Machine-learning estimates, not calculations

According to estimated r²SCAN+rVV10, P63/mmc TiSe(10-10) on Fm-3m LaSb(100) has a work of separation of 0.83 J/m².